Surrogate-model predictions

iridium trifluoride (0001) covered by cubic boron nitride (111)A / ML-estimated r2SCAN+rVV10 / work of separation: 3.36 J m⁻²
thorium oxysulfide (001) covered by rubidium azide (001) / ML-estimated r2SCAN+rVV10 / work of separation: 0.58 J m⁻²
Pm-3m PrHg(111) on I4/mmm Ba2ZnN2(110) / ML-estimated r2SCAN+rVV10 (remark: this method failed a lab check: work of separation) / work of separation: 1.42 J m⁻²
La₃TaO₇ (001) covered by SrHg (110) / ML-estimated r2SCAN+rVV10 (remark: this method failed a lab check: work of separation) / work of separation: 1.42 J m⁻²
aluminum (001) on an indium tantalate (1̄11) (wolframite structure) substrate / ML-estimated r2SCAN+rVV10 (remark: this method failed a lab check: a work of adhesion's change between two substrates) / work of separation: 1.53 J m⁻²
NdCd (110) covered by calcium (100) / ML-estimated r2SCAN+rVV10 / work of separation: 1.27 J m⁻²
cadmium tin phosphide (101) covered by magnesium hydride (110) / ML-estimated r2SCAN+rVV10 / work of separation: 0.68 J m⁻²
I41/amd Mo2N(100) on R-3c Ti2O3(0001) / ML-estimated r2SCAN+rVV10 / work of separation: 2.06 J m⁻²
scandium (0001) on a tantalum hemicarbide (0001) (anti-CdI2 structure) substrate / ML-estimated r2SCAN+rVV10 (remark: this method has passed no lab check, and failed one on pairs that react) / work of separation: 4.12 J m⁻²
dititanium carbide (100) covered by chromium monoboride (010) / ML-estimated r2SCAN+rVV10 / work of separation: 4.11 J m⁻²
gallium phosphide (110) covered by HfW₂ (110) / ML-estimated r2SCAN+rVV10 (remark: this method failed a lab check: work of separation) / work of separation: 3.66 J m⁻²
zirconium digermanide (021) covered by LuPd (100) / ML-estimated r2SCAN+rVV10 / work of separation: 2.92 J m⁻²
ε-GaSe (0001) covered by SrAgP (0001) / ML-estimated r2SCAN+rVV10 / work of separation: 0.61 J m⁻²
platinum (111) on a hafnium disilicide (101) (C49 structure) substrate / ML-estimated r2SCAN+rVV10 (remark: this method has passed no lab check, and failed one on pairs that react) / work of separation: 4.28 J m⁻²
P4/mbm YB4(100) on P6422 TaSi2(0001) / ML-estimated r2SCAN+rVV10 / work of separation: 2.94 J m⁻²
Cmcm ScSi(001) on P6322 Ni3N(11-21) / ML-estimated r2SCAN+rVV10 / work of separation: 3.58 J m⁻²
dititanium nitride (110) covered by molybdenum diboride (101̄1) / ML-estimated r2SCAN+rVV10 / work of separation: 5.94 J m⁻²
copper aluminum disulfide (110) covered by cadmium fluoride (110) / ML-estimated r2SCAN+rVV10 / work of separation: 1.54 J m⁻²
Hf₂Ge (101) covered by CoPt (001) / ML-estimated r2SCAN+rVV10 / work of separation: 4.29 J m⁻²
ruthenium (0001) on an Y-ended yttrium diboride (0001) (aluminium diboride structure) substrate / ML-estimated r2SCAN+rVV10 (remark: this method has passed no lab check, and failed one on pairs that react) / work of separation: 3.82 J m⁻²
GaO₂H (100) covered by beryllium selenide (110) / ML-estimated r2SCAN+rVV10 / work of separation: 0.2 J m⁻²
indium (110) covered by rhenium (0001) / ML-estimated r2SCAN+rVV10 / work of separation: 2.72 J m⁻²
CaMg₂Bi₂ (0001) covered by CaCd₂Sb₂ (0001) / ML-estimated r2SCAN+rVV10 / work of separation: 1.19 J m⁻²
sodium chloride (100) covered by YAg (110) / ML-estimated r2SCAN+rVV10 (remark: this method failed a lab check: work of separation) / work of separation: 0.41 J m⁻²